ML estimates for possibly hypothetical materials (not first-principles results):

## Zr13Co2 (P-1, triclinic)
ML-r²SCAN results
density of states at the Fermi level with spin-orbit coupling: 1.06 per eV per atom

## Zr4C2GaAs (P-6m2)
ML-r²SCAN results
density of states at the Fermi level with spin-orbit coupling: 0.455 per eV per atom

## Ca10Zn25Ni3Pd2 (P4/nmm)
ML-r²SCAN results
density of states at the Fermi level with spin-orbit coupling: 0.455 per eV per atom

## Yb3Rh (R-3m, rhombohedral)
ML-r²SCAN results
density of states at the Fermi level with spin-orbit coupling: 2.30 per eV per atom